Within ML-r2SCAN+U, InAlRbF₆ (indium aluminum rubidium fluoride) in No. 149 (remark: without LO-TO splitting) is found to have an ω_max(Γ) of 583 cm^-1.